Surrogate-model predictions

C on S's site next to Cu on Mo's site in 2H-MoS2 in P63/mmc was studied in ML-estimated HSE06, where its association energy for C_S^-1 + Cu_Mo^-1 ⇌ (C_S-Cu_Mo)^-2 (> 0 is attractive) equals 0.61 eV. Zn on Al's site next to interstitial Be in θ-Al2O3 in C2/m was studied in ML-estimated HSE06, where its association energy for Zn_Al^-1 + Be_i^+2 ⇌ (Zn_Al-Be_i)^+1 (> 0 is attractive) equals 1.62 eV. Within ML-estimated HSE06, the Y_Si–Be_i pair in sinoite (disilicon dinitride oxide) is found to have an association energy for Y_Si^-1 + Be_i^+2 ⇌ (Y_Si-Be_i)^+1 (> 0 is attractive) of 2.58 eV. The Ba_Si–C_Si pair in 4H-silicon carbide was studied in surrogate HSE06, where its association energy for Fermi level at the conduction band minimum (> 0 is attractive) equals 0.87 eV. The Sr_Y–Zr_Y pair in bixbyite yttria was studied in ML-HSE06, where its association energy for Sr_Y^-1 + Zr_Y^0 ⇌ (Sr_Y-Zr_Y)^-1 (> 0 is attractive) equals 0.15 eV. Within surrogate HSE06, N on O's site next to interstitial Cl in β-Ga2O3 in C2/m is found to have an association energy for N_O^+3 + Cl_i^+1 ⇌ (N_O-Cl_i)^+4 (> 0 is attractive) of -0.35 eV. Na on Hf's site next to interstitial Na in monoclinic HfO2 in P21/c was studied in estimated HSE06, where its association energy for Na_Hf^0 + Na_i^+1 ⇌ (Na_Hf-Na_i)^+1 (> 0 is attractive) equals 0.51 eV. The Ti_Zr–W_Zr pair in monoclinic zirconium dioxide was studied in ML-estimated HSE06, where its association energy for Ti_Zr^-1 + W_Zr^-1 ⇌ (Ti_Zr-W_Zr)^-2 (> 0 is attractive) equals -0.07 eV. The K_i–Ni_i pair in wurtzite gallium(III) nitride in P63mc was studied in ML-HSE06, where its association energy for K_i^+1 + Ni_i^+2 ⇌ (K_i-Ni_i)^+3 (> 0 is attractive) equals -0.81 eV. Within ML-estimated HSE06, the Cr_i–Li_i pair in zinc-blende SiGe in F-43m (modeled as an ordered alloy) is found to have an association energy for Fermi level in the middle of the gap (> 0 is attractive) of 0.1 eV. The Sb_Si–Mn_i pair in silicon-I was studied in ML-HSE06, where its association energy for Fermi level at the valence band maximum (> 0 is attractive) equals -0.63 eV. The N_O–F_i pair in C-type scandia was studied in ML-estimated HSE06, where its association energy for neutral defects (> 0 is attractive) equals 1.95 eV.